Estimates from a network trained on simulations for real and hypothetical materials (not simulated directly).

Fr2LiMnO4 [Cmc21] by ML-HSE06 hybrid DFT → predicted band gap 3.59 eV